ML estimates for possibly hypothetical materials:

According to ML-r2SCAN with HSE06 band edges, In on Ge's site in Mg2SnGeP4 [I-4] (remark: further charges may be stable) has a (0/-1) thermodynamic transition level above the valence band edge of 0.21 eV.

According to ML-HSE06, substitutional iron on the germanium site in CaGeSiO5 [C2/c] (remark: further charges may be stable) has a (0/-1) thermodynamic transition level above the valence band edge of 1.70 eV.

At the ML-r2SCAN with HSE06 band edges level, Te vacancy in Ag2CdSiSe2Te2 [C2] (remark: further charges may be stable) shows a (0/-1) thermodynamic transition level above the valence band edge of 0.98 eV.

At the ML-HSE06 level, substitutional lead on the thallium site in TlCuZrS3 [Cmcm] (remark: further charges may be stable) shows a (0/-1) thermodynamic transition level above the valence band edge of 1.42 eV.

According to ML-DD-RSH-CAM, substitutional arsenic on the tellurium site in Ag2ZnSnTe4 [I-4] (remark: further charges may be stable) has a (0/-1) thermodynamic transition level above the valence band edge of 0.18 eV.

At the ML-HSE06 level, antisite sulfur on the cerium sublattice in TlCeCuS3 [Cmcm] (remark: further charges may be stable) shows a (0/-1) thermodynamic transition level above the valence band edge of 0.89 eV.

At the ML-r2SCAN with HSE06 band edges level, substitutional nitrogen on the tellurium site in FeTe2 (iron ditelluride) [Pnnm] (remark: further charges may be stable) shows a (0/-1) thermodynamic transition level above the valence band edge of 0.63 eV.

According to ML-HSE06, substitutional silicon on the arsenic site in tilasite (CaMg(AsO4)F) (remark: further charges may be stable) has a (0/-1) thermodynamic transition level above the valence band edge of 1.34 eV.

According to ML-HSE06, substitutional carbon on the phosphorus site in ZnSnAsP [I212121] (remark: further charges may be stable) has a (0/-1) thermodynamic transition level above the valence band edge of 0.01 eV.

At the ML-HSE06 level, an aluminum self-interstitial in Y3AlH4O8 [R-3m] (remark: further charges may be stable) shows a (0/-1) thermodynamic transition level above the valence band edge of 4.92 eV.

At the ML-r2SCAN+rVV10 with HSE06 band edges level, antisite phosphorus on the molybdenum sublattice in MoGeSiP6 [P1] (remark: further charges may be stable) shows a (0/-1) thermodynamic transition level above the valence band edge of 0.69 eV.

At the ML-DD-RSH-CAM level, substitutional magnesium on the yttrium site in h-yttrium indium oxide (remark: further charges may be stable) shows a (0/-1) thermodynamic transition level above the valence band edge of 2.13 eV.

According to ML-r2SCAN with HSE06 band edges, substitutional nickel on the silver site in Zn3Ag12B3As2P37 [Amm2] (remark: further charges may be stable) has a (0/-1) thermodynamic transition level above the valence band edge of 0.75 eV.

At the ML-HSE06 level, substitutional lithium on the magnesium site in Mg3V2O8 (magnesium orthovanadate) [R-3m] (remark: further charges may be stable) shows a (0/-1) thermodynamic transition level above the valence band edge of 0.70 eV.

According to ML-r2SCAN+rVV10 with HSE06 band edges, substitutional nitrogen on the tellurium site in CuGaTeSe [Cc] (remark: further charges may be stable) has a (0/-1) thermodynamic transition level above the valence band edge of 0.02 eV.

According to ML-HSE06, a lithium self-interstitial in C5H9LiO2 [P21/c] (remark: further charges may be stable) has a (0/-1) thermodynamic transition level above the valence band edge of 6.20 eV.

According to ML-r2SCAN with HSE06 band edges, substitutional carbon on the phosphorus site in PtP2 (platinum diphosphide) [P43212] (remark: further charges may be stable) has a (0/-1) thermodynamic transition level above the valence band edge of 0.08 eV.

At the ML-HSE06 level, substitutional carbon on the oxygen site in RbTlMo2O8 [P-3m1] (remark: further charges may be stable) shows a (0/-1) thermodynamic transition level above the valence band edge of 3.54 eV.

At the ML-r2SCAN with HSE06 band edges level, O vacancy in Sr6YAl(BiO3)6 [R-3] (remark: further charges may be stable) shows a (0/-1) thermodynamic transition level above the valence band edge of 3.42 eV.

At the ML-DD-RSH-CAM level, O vacancy in Sr4Ta2CuW2O16 [P-1] (remark: further charges may be stable) shows a (0/-1) thermodynamic transition level above the valence band edge of 4.74 eV.

At the ML-r2SCAN with HSE06 band edges level, substitutional zirconium on the yttrium site in Y2(CN2)3 (yttrium carbodiimide) [R-3c] (remark: further charges may be stable) shows a (0/-1) thermodynamic transition level above the valence band edge of 4.30 eV.

According to ML-r2SCAN+rVV10 with HSE06 band edges, Sr on Rb's site in RbYSe2 [Pna21] (remark: further charges may be stable) has a (0/-1) thermodynamic transition level above the valence band edge of 3.34 eV.

According to ML-HSE06, substitutional oxygen on the fluorine site in SrMgPF [P4/nmm] (remark: further charges may be stable) has a (0/-1) thermodynamic transition level above the valence band edge of 0.20 eV.

According to ML-DD-RSH-CAM, substitutional zinc on the lanthanum site in La2Si2O7 (lanthanum disilicate) [C2/m] (remark: further charges may be stable) has a (0/-1) thermodynamic transition level above the valence band edge of 2.40 eV.